Machine-learning estimates, not calculations

## Fm-3m ZrC(100) on I4/mmm Ba3In2O6(001)
ML-estimated r2SCAN+rVV10 results
remark: this method failed a lab check: work of separation
interfacial work of separation: 0.96 J/m2

## ZrRu(110) [Pm-3m]/lead iodide (0001) [P6_3mc] junction
ML-estimated r2SCAN+rVV10 results
remark: this method failed a lab check: work of separation
interfacial work of separation: 1.24 J/m2